Within ML-r2SCAN+U, Cs2K4Ca3O6 (cesium potassium calcium oxide) (Immm, orthorhombic) is found to have a total infrared intensity of 6565 km/mol.
Within ML-r2SCAN+rVV10 and r2SCAN, AgPS3F6 (C2/m, monoclinic) is found to have a total infrared intensity of 3070 km/mol.
Within ML-r2SCAN, Y3CuSnS7 (P63) is found to have a total infrared intensity of 5122 km/mol.
Within ML-r2SCAN and HSE06, Ba2Pt3O8 (C2/m) is found to have a total infrared intensity of 6580 km/mol.
Within ML-r2SCAN+rVV10 and r2SCAN, Sb2TeS2 (R3m, rhombohedral) is found to have a total infrared intensity of 6557 km/mol.
Within ML-r2SCAN, Ho2WSe3S3 (Cc, monoclinic) is found to have a total infrared intensity of 2636 km/mol.
Within ML-r2SCAN, SrMg5O6 (strontium magnesium oxide) (C2/m, monoclinic) is found to have a total infrared intensity of 7552 km/mol.
Within ML-r2SCAN and HSE06, K2LiVO4 (potassium lithium vanadium oxide) (P2_1/c, monoclinic) is found to have a total infrared intensity of 3760 km/mol.
Rb2Zn6Si3Se2O19 (P4_122, tetragonal) was studied in ML-r2SCAN, where its total infrared intensity equals 18254 km/mol.
Sc2MoO6 (scandium molybdenum oxide) (P321, trigonal) was studied in ML-r2SCAN, where its total infrared intensity equals 15131 km/mol.
GdSeBr (P4/nmm, tetragonal) was studied in ML-r2SCAN+rVV10 and HSE06, where its total infrared intensity equals 592 km/mol.
CuMg2InS4 (copper magnesium indium sulfide) (I-42m, tetragonal) was studied in ML-r2SCAN, where its total infrared intensity equals 2372 km/mol.